These calculated values have been blurred a little, so none is exact

| Compound | Symmetry | Case | Method | Remark | Result |
|---|---|---|---|---|---|
| ordered Hf0.5Zr0.5O2 | Pc | vacancy-Ta pair (V(Hf)–Ta(Hf)), ordered alloy phase | approximate DFT-HSE06 | the host may rearrange around Ta_Hf–v_Hf(0); the host may rearrange around v_Hf(-1); v_Hf can rearrange into a lower defect | binding energy Eb for (Ta(Hf)-V(Hf))⁰ from Ta(Hf)⁺ + V(Hf)⁻ (isolated defects minus complex) 0.55 eV |
| InGaZnO4 | P2/m | vacancy-Al pair (V(In)–Al(Ga)), ordered alloy phase | approximate DFT-HSE06 | the host may rearrange around Al_Ga–v_In(0); Al_Ga–v_In can rearrange into a lower defect; the host may rearrange around v_In(0) | binding energy Eb for neutral pair from neutral constituents (isolated defects minus complex) -0.2 eV |
| BN | F-43m | Be on B's site next to Si on B's site | approximate DFT-HSE06 | - | binding energy Eb for (Be(B)-Si(B))⁰ from Be(B)⁻ + Si(B)⁺ (isolated defects minus complex) 0.72 eV |
| m-HfO2 | - | vacancy-Sc pair (V(O)–Sc(Hf)) | approximate DFT-HSE06 | - | binding energy Eb for EF at the CBM (isolated defects minus complex) -0.54 eV |
| β-Ga2O3 | C2/m | F on O's site next to S on O's site | approximate DFT-HSE06 | - | binding energy Eb for (F(O)-S(O))⁺ from F(O)⁺ + S(O)⁰ (isolated defects minus complex) -0.16 eV |
| Si | - | O-Li pair (O(i)–Li(i)) | approximate DFT-HSE06 | - | binding energy Eb for neutral pair from neutral constituents (isolated defects minus complex) 0.4 eV |
| alpha-Al2O3 | - | O-O pair (O(i)–O(i)) | approximate DFT-HSE06 | O_i–O_i(-4) may not be converged | binding energy Eb for EF at the CBM (isolated defects minus complex) 0.15 eV |
| 4H-SiC | P63mc | vanadium atom occupying a Si lattice site complexed with a P atom occupying a Si lattice site | approximate DFT-HSE06 | - | binding energy Eb for neutral pair from neutral constituents (isolated defects minus complex) 1.66 eV |